Values estimated by a neural network for materials that may not exist.

At the ML-DFT (r2SCAN) level, Ca3La3N5 (P-1) shows a T<sub>Debye</sub> of 354 K.
At the ML-DFT (r2SCAN) level, Ni2Sn6PdRh3 (Imm2) shows a ρλ product along the best axis of 11.6 ×10⁻¹⁶ Ω m².